Surrogate-model predictions

Compound & Functional & Remark & Work of separation [J/m²] \\
\hline
hexagonal Ru(10-11) with a hexagonal Sr(10-10) overlayer & ML-estimated r2SCAN+rVV10 & - & 2.5 \\
Fm-3m LaSe(100) on P-6m2 TaN(10-10) & ML-estimated r2SCAN+rVV10 & - & 2 \\
cubic TiC(100) with a cubic RuAl(111) overlayer & ML-estimated r2SCAN+rVV10 & - & 3.3 \\
A15 Nb3Au(110) with a cubic VH2(111) overlayer & ML-estimated r2SCAN+rVV10 & - & 3.7 \\
I-4 Zr3Te(110) on Fm-3m Ni(100) & ML-estimated r2SCAN+rVV10 & - & 4.4 \\
kesterite Cu2ZnSnS4(001) with a fcc Cu(100) overlayer & ML-estimated r2SCAN+rVV10 & this method failed a lab check: work of separation & 1.6 \\
hexagonal ZnO(10-10) with an A15 Nb3Au(100) overlayer & ML-estimated r2SCAN+rVV10 & this method failed a lab check: work of separation & 2.9 \\
B2 TiRe(100) with a TiSi2(001) [Fddd] overlayer & ML-estimated r2SCAN+rVV10 & - & 5.2 \\
ZrSi2-type HfGe2(010) with a tetragonal Zr5Te4(100) overlayer & ML-estimated r2SCAN+rVV10 & - & 1.3 \\
I4/mcm Cr5B3(001) on Pm-3m Fe4N(100) & ML-estimated r2SCAN+rVV10 & - & 6.8 \\
Fm-3m Yb(111) on I4/mmm TiGa3(001) & ML-estimated r2SCAN+rVV10 & - & 2.2 \\
Cmc21 Gd3GaO6(110) on Pc Ag2ZnSiO4(010) & ML-estimated r2SCAN+rVV10 & - & 1.8 \\
P42/mnm RuO2(101) on P63/mmc TiSe(10-10) & ML-estimated r2SCAN+rVV10 & - & 2.2 \\
trigonal BeF2(01-11) with a monoclinic Y2GeO5(20-1) overlayer & ML-estimated r2SCAN+rVV10 & - & 1.8 \\
wurtzite-type ZnO(11−20)–Sn(100) interface & ML-estimated r2SCAN+rVV10 & this method failed a lab check: a work of adhesion's change between two substrates & 0.9 \\
orthorhombic BaI2(001) with an orthorhombic PtF4(010) overlayer & ML-estimated r2SCAN+rVV10 & - & 1.3 \\